Estimated by a model fitted to DFT

{"formula": "monoclinic NbTe2(20-1)/cubic CdF2(111) interface", "xc": "ML-predicted r²SCAN+rVV10", "remark": "this method failed a lab check: work of separation", "work of separation [J/m²]": 0.4}
{"formula": "Fm-3m ScAs(100) on Pm-3m BaNbO3(100)", "xc": "ML-predicted r²SCAN+rVV10", "work of separation [J/m²]": 1.18}
{"formula": "Pm-3m TiIr3(100) on P213 PtAl(100)", "xc": "ML-predicted r²SCAN+rVV10", "work of separation [J/m²]": 3.92}
{"formula": "tetragonal Zr3Te(100)/orthorhombic LaRh(010) interface", "xc": "ML-predicted r²SCAN+rVV10", "work of separation [J/m²]": 2.05}
{"formula": "Cr(110)/Mo-terminated Mo2B(001) (CuAl2 type) stack", "xc": "ML-predicted r²SCAN+rVV10", "remark": "this method has passed no lab check, and failed one on pairs that react", "work of separation [J/m²]": 4.99}
{"formula": "Fm-3m Rh2P(110) on F-43m SiC(110)", "xc": "ML-predicted r²SCAN+rVV10", "remark": "this method failed a lab check: work of separation", "work of separation [J/m²]": 2.73}
{"formula": "orthorhombic GeF2(011)/trigonal AlPO4(0001) interface", "xc": "ML-predicted r²SCAN+rVV10", "work of separation [J/m²]": 1.56}
{"formula": "tetragonal Ir3Si(101)/cubic Cu3Au(111) interface", "xc": "ML-predicted r²SCAN+rVV10", "work of separation [J/m²]": 3.84}
{"formula": "cubic Ag2O(100)/cubic BAs(110) interface", "xc": "ML-predicted r²SCAN+rVV10", "work of separation [J/m²]": 1.35}
{"formula": "cubic BaSnO3(110)/monoclinic Al2O3(100) interface", "xc": "ML-predicted r²SCAN+rVV10", "work of separation [J/m²]": 0.85}
{"formula": "body-centered cubic K(111)/rhombohedral GeSb2Te4(0001) interface", "xc": "ML-predicted r²SCAN+rVV10", "remark": "this method failed a lab check: work of separation", "work of separation [J/m²]": 0.92}
{"formula": "cubic perovskite RbCaF3(110)/rhombohedral RbHoO2(0001) interface", "xc": "ML-predicted r²SCAN+rVV10", "work of separation [J/m²]": 0.2}
{"formula": "hexagonal NbB2(10-11)/CuAu-type NbIr(100) interface", "xc": "ML-predicted r²SCAN+rVV10", "work of separation [J/m²]": 4.1}
{"formula": "I4/mcm Co2B(101) on Pm-3m ScPd3(100)", "xc": "ML-predicted r²SCAN+rVV10", "work of separation [J/m²]": 3.94}
{"formula": "C2/m CuAl(001) on Pm-3m BaMoO3(110)", "xc": "ML-predicted r²SCAN+rVV10", "work of separation [J/m²]": 1.72}
{"formula": "hexagonal Pm(0001)/hexagonal AlN(10-10) interface", "xc": "ML-predicted r²SCAN+rVV10", "remark": "this method failed a lab check: work of separation", "work of separation [J/m²]": 2.27}